Estimates, from a fitted model

# ML-estimated static permittivity; ML-estimated energy gap [eV]; ML-estimated polycrystalline bulk modulus [GPa]; ML-estimated enthalpy of formation from the elements [eV/atom]; ML-estimated Debye temperature θ_D [K]
Cr2RuO8 = 9.3 0.9 29.5 -1.4 288
lutetium scandium oxide (LuScO₃) = 24.1 5.9 178 -3.9 492
Eu1 O6 Ru1 Ta1 = 26.5 1.7 160 -2.6 392
C2 O7 Pb1 Sr2 = 15.8 4.5 66 -2.2 326
Ba3 O8 Si2 Sr1 = 14.9 6.3 85 -3.4 367
Gd6 O12 Se1 (space group R3̄, #148) = 15.7 4.1 153 -3.3 391
Cu2 O6 P1 Sc1 = 9.3 3.1 93 -2.3 471
H1 O3 Ta1 (space group Amm2, #38) = 53 4.1 140 -2.5 464
ErIn2O5 = 12.1 3.5 170 -2.6 412
barium metatantalate (BaTa₂O₆) = 51 3.7 133 -3.2 394
SrHf₀.₉₉₈Mo₀.₀₀₂O₃ = 27.0 5.9 165 -3.7 478
manganese(I) bromide (MnBr) = 8.0 3.1 23.1 -0.8 178
Nb1 O6 Tb1 Ti1 = 28.3 3.5 151 -3.4 481
Br19 Cs6 Na1 Pd3 = 7.3 1.5 12.7 -1.2 120
Fe1 O6 Ta1 Ti1 = 37.9 2.1 190 -2.8 537
BaSn0.64Ti0.36O3 = 29.6 3.5 158 -2.9 514
Ga1 O12 Sr3 Ta3 = 26.7 4.4 133 -3.2 395
Cu1 Er2 O4 = 16.0 1.7 148 -3.0 373
TlC2Cl3 = 7.7 3.7 13.8 -0.35 142
O9 Pd3 Ta2 Zn1 = 16.2 2.0 159 -1.9 356
Ba2 Dy2 Fe4 O11 = 26.2 1.9 139 -2.6 425
Cs1 Ge6 Li6 Nd1 O17 = 8.1 5.2 68 -2.3 427
Nd1 O3 Sb1 = 16.6 3.0 80 -2.7 302
Ca1 O7 Sn1 Sr1 W1 = 20.3 3.6 132 -2.7 439